## orthorhombic ZrHf7O16 in Ibam
ML-r2SCAN+rVV10 results
hole effective mass: 2.0 m₀

## trigonal MnPbTeO6 in P-31c
ML-r2SCAN+U results
hole effective mass: 1.2 m₀

## tetragonal InRb6As3 in I4_1md
ML-r2SCAN+rVV10 results
hole effective mass: 4 m₀

## orthorhombic ThSc2S5 in Pnma
ML-r²SCAN results
hole effective mass: 0.8 m₀

## Zn2CoSe3 in Cmcm
ML-r2SCAN+rVV10 results
hole effective mass: 1.1 m₀

## triclinic Te7H11ClN2O2S in P-1
ML-r2SCAN+rVV10 results
hole effective mass: 1.2 m₀

## LiTlCeS3 in Cmcm
ML-r2SCAN+rVV10 results
hole effective mass: 1.4 m₀

## GeVMoO6 in Pc
ML-r2SCAN+U results
hole effective mass: 4 m₀

## orthorhombic Li2MgH2Se in Pmc2_1
ML-r²SCAN results
hole effective mass: 1.3 m₀

## orthorhombic Co2CaO5 in Pmmn
ML-r2SCAN+U results
hole effective mass: 3.0 m₀

## rhombohedral TiB31CN31 in R3m
ML-r²SCAN results
hole effective mass: 1.2 m₀

## MgWO4·H2O in C2/c
ML-r²SCAN results
hole effective mass: 6 m₀

## Zn3Ta2O8 in C2/c
ML-r²SCAN results
hole effective mass: 4 m₀

## SrSnVF6 in P-31c
ML-r2SCAN+U results
hole effective mass: 29 m₀

## LaAsS in Pnma
ML-r2SCAN+rVV10 results
hole effective mass: 0.6 m₀

## triclinic Cu3ScPo3 in P-1
ML-r²SCAN results
hole effective mass: 0.31 m₀